Estimates, from a fitted model

Columns: ML-estimated melting temperature T_m [K]; ML-estimated compression modulus [GPa]; ML-estimated highest zone-centre phonon frequency [cm-1]; ML-estimated characteristic Debye temperature [K]; ML-estimated room-temperature thermal conductivity [W/(m K)]
GdPd$_2$ 1701 122 205 233 16.8
CeZn4 1212 68 213 262 17.9
I$_5$KSn$_2$ 617 13.7 134 117 0.416
Hf5Zr6 2039 100 140 244 22.4
Rb$_{1.22}$Cs$_{0.78}$TeBr$_6$ 930 13.7 201 124 0.400
La2Ge5Pt3 1561 134 240 272 9.8
Ba$_6$Cd$_2$F$_{12}$O$_3$Rb$_2$ 1389 56 511 265 1.06
F$_4$Se 250 10.8 756 184 1.28